Estimated by a model fitted to DFT

- w-AlN, Sn–Si complex (Sn_Al–Si_Al): ML-estimated HSE06 Eb ((Si_Al–Sn_Al) (q = +2) formed from Si_Al (q = +1) + Sn_Al (q = +1), > 0 is attractive) -0.5 eV
- polar orthorhombic HfO2 (Pca21), O–Fe complex (O_i–Fe_Hf): ML-estimated HSE06 Eb ((Fe_Hf–O_i) (q = +2) formed from Fe_Hf (q = 0) + O_i (q = +2), > 0 is attractive) 0.62 eV